Estimates, from a fitted model

compound | ML-estimated elastic constant c44 [GPa]
Sc3Fe2P3S14 | 14.4
Cu0.88Sb0.12 (Fm-3m) | 61
Ag0.47Pt0.53 | 61
Nb2O9Sr4 | 47.8
ErFeMn4 | 67
Au11La2Si3 | 35.1